Estimates, from a fitted model

Columns: ML-estimated band gap [eV]; ML-estimated volume per atom [Å³]; ML-estimated formation enthalpy [eV atom⁻¹]; ML-estimated bulk modulus [gigapascals]; ML-estimated Debye temperature [kelvin]
Sr₀.₈₅Ba₀.₁₅LiSb is 1.27, 28, -1.02, 35, 260
Nb0.84Ta6.16P24I10 is 0.85, 25, -0.43, 29, 210
SbRuS is 0.95, 18.1, -0.47, 130, 420
BaMgSO is 4.15, 20, -2.53, 64, 320
lithium disulfide (LiS) is 2.21, 17.0, -1.14, 32, 400
RbGaTe2 is 1.70, 35, -0.83, 18, 150
SrTi₀.₉Te₀.₁O₃ is 3.16, 12.1, -3.33, 160, 500
PbBiVO₅ is 2.76, 15.6, -1.78, 45, 240